# Learned estimates of DFT results for materials that may not exist

Within ML-r²SCAN, a LiNi$_2$Si$_2$(001) slab (I4/mmm) is found to have a r2SCAN-calculated fluorine adsorption energy ΔE_F of -1.83 eV.

a GeHfRu$_2$(110) slab (Fm$\bar{3}$m) was studied in ML-BEEF-vdW, on RPBE's structures, where its HCOO adsorption energy (BEEF-vdW) equals -2.31 eV.